Estimated by a model fitted to DFT

1. bixbyite In2O3 [Ia-3], Zn atom occupying an In site paired with an extra, interstitial Na atom: ML-HSE06 pair binding energy for a Fermi level at mid-gap 0.77 eV
2. α-quartz SiO2 [P3221], nearest-neighbour configuration of Te at a site normally held by O and an extra F atom between lattice sites: surrogate HSE06 binding energy when E_F lies at mid-gap 0.92 eV